Machine-learning estimates, not calculations

Formula & System & Method & Pair binding energy ((Lu_Hf-N_O) (q = +1) formed from Lu_Hf (q = -1) + N_O (q = +2), energy cost of separating the pair) [eV] \\
\hline
baddeleyite-type HfO₂ & nitrogen-lutetium pair (N_O–Lu_Hf) & surrogate HSE06 & 0.68 \\